Crystal  Space group  Theory  Photovoltaic efficiency limit of a 0.5 μm film from direct optical transitions [%]
NaU3O8  Amm2  ML-r2SCAN+U shifted to the HSE06 gap  0.9
Cs2SrH2Br2F4  Ima2  ML-r2SCAN shifted to the HSE06 gap  0.0
BeV2CdGeO9  P-1  ML-r2SCAN shifted to the HSE06 gap  0.0
SrCuMo2O8  P-1  ML-r2SCAN shifted to the HSE06 gap  0.3
LiBa2AgP2  P-6m2  ML-r2SCAN+rVV10 shifted to the HSE06 gap  23.7
K3Y2ScTe6  C2/m  ML-r2SCAN+rVV10 shifted to the HSE06 gap  5.6
Sb3H4N6O  P-1  ML-r2SCAN+rVV10 shifted to the HSE06 gap  6.9
PbHI  P4/nmm  ML-r2SCAN+rVV10 shifted to the HSE06 gap  4.5
NaAg2Br3  Cc  ML-r2SCAN+rVV10 shifted to the HSE06 gap  2.2
K2ZrAl2O6  P-3  ML-r2SCAN+rVV10 shifted to the HSE06 gap  0.1
RbGe3H2C4N3O10  P-1  ML-r2SCAN shifted to the HSE06 gap  0.0
Ir14H36Cd2F8O6  P-1  ML-r2SCAN+rVV10 shifted to the HSE06 gap  21.0
Y2TiGe4O12  R-3  ML-r2SCAN shifted to the HSE06 gap  4.3
Sr2AlUO6  Fm-3m  ML-r2SCAN shifted to the HSE06 gap  0.0
Ba9B6Br2O15F4  I4/mmm  ML-r2SCAN shifted to the HSE06 gap  0.0
Na5Hf2F13  C2/m  ML-r2SCAN shifted to the HSE06 gap  0.0
NaTcSn2Br8  P-1  ML-r2SCAN+rVV10 shifted to the HSE06 gap  25.4
Ba2AgTeO6  P1  ML-r2SCAN shifted to the HSE06 gap  24.6
K10Te3Br4  I4/mmm  ML-r2SCAN+rVV10 shifted to the HSE06 gap  3.4
Cu2GeS3  Fdd2  ML-r2SCAN+rVV10 shifted to the HSE06 gap  31.4
C38H30Cl2O2P2Re  P-1  ML-r2SCAN+rVV10 shifted to the HSE06 gap  1.3
LiCs2FeV2O8  P-3  ML-r2SCAN+U shifted to the HSE06 gap  0.3
C14H16N14Zn  C2/m  ML-r2SCAN+rVV10 shifted to the HSE06 gap  0.1
ordered Na1.5Li0.5MnH2Cl2  P-3m1  ML-r2SCAN+U+rVV10 shifted to the HSE06 gap  0.1
Ag2TcF6  P-31m  ML-r2SCAN shifted to the HSE06 gap  0.1
K2NbF7  Pnma  ML-r2SCAN shifted to the HSE06 gap  0.0
YP8H7Pt3Cl5  P-1  ML-r2SCAN+rVV10 shifted to the HSE06 gap  12.7
S10H8Br4N2Pt  Pc  ML-r2SCAN+rVV10 shifted to the HSE06 gap  10.1
Rb2CsWO3F3  Fmm2  ML-r2SCAN shifted to the HSE06 gap  0.0
LiIn2PS2  I-4m2  ML-r2SCAN+rVV10 shifted to the HSE06 gap  17.8
CoMn5(PO4)6  P1  ML-r2SCAN+U shifted to the HSE06 gap  21.0
C9H11GaO2Se  P-1  ML-r2SCAN+rVV10 shifted to the HSE06 gap  0.0